Machine-learning estimates for real and hypothetical materials:

When Li3BeBr5 (space group I4/mcm, No. 140) is calculated with ML-r2SCAN+rVV10 shifted to the HSE06 gap, the n at 589 nm is 1.84. When Ba3Sr2AcGaTe8 (space group Pnma) is calculated with ML-r2SCAN+rVV10 shifted to the HSE06 gap, the n at 589 nm is 2.85. We ran ML-r2SCAN+rVV10 shifted to the HSE06 gap on Li10H12CuN2O8Se2 (space group P2_1/c, No. 14) and found that its n at 589 nm is 1.69. We ran ML-r2SCAN+rVV10 shifted to the HSE06 gap on C12H14CuN4O4 (space group Fdd2) and found that its n at 589 nm is 1.71.